compound & space group & theory & remark & maximum zone-center phonon frequency (no LO-TO splitting) [1/cm] \\
\hline
La$_3$Nb$_2$AlO$_{10}$ & No. 2 & ML-r2SCAN & without LO-TO splitting & 761 \\
Ba3Lu2O6 & I4/mmm & ML-r2SCANh & without LO-TO splitting & 605 \\
SrBi$_2$O(BO$_3$)$_2$ & No. 176 & ML-r2SCAN & without LO-TO splitting & 1314 \\
Na$_2$Ca$_2$MnCuN$_8$ & No. 2 & ML-r2SCAN & without LO-TO splitting & 1770 \\
Ca$_2$GaH$_{18}$PdPt$_2$ & No. 164 & ML-r2SCAN & without LO-TO splitting & 2523 \\
BaBiCrO$_4$ & No. 107 & ML-r2SCAN+U & without LO-TO splitting & 623 \\
BaCuScSe3 & P21/m & ML-r2SCAN+rVV10 & without LO-TO splitting & 254 \\
Mo$_{32}$SeS$_{63}$ & No. 156 & ML-r2SCAN+rVV10 & without LO-TO splitting & 477 \\
Na2MgSnSe4 & I-42m & ML-r2SCAN+rVV10 & without LO-TO splitting & 291 \\
CaAgF4 & I4/mcm & ML-PBEsol+U & without LO-TO splitting & 448 \\
MnGaAl14 & Pmmm & ML-r2SCAN & without LO-TO splitting & 363 \\
NaMoO(PO4) & C2/c & ML-r2SCAN+U & without LO-TO splitting & 1065 \\
MgLa$_2$O$_4$ & No. 56 & ML-r2SCAN & without LO-TO splitting & 678 \\
Ca$_2$AlSbO$_6$ & No. 2 & ML-r2SCAN & without LO-TO splitting & 794 \\
YPtV & No. 62 & ML-r2SCAN & without LO-TO splitting & 236 \\
Ga$_8$SnGeS$_8$ & No. 2 & ML-r2SCAN & without LO-TO splitting & 369 \\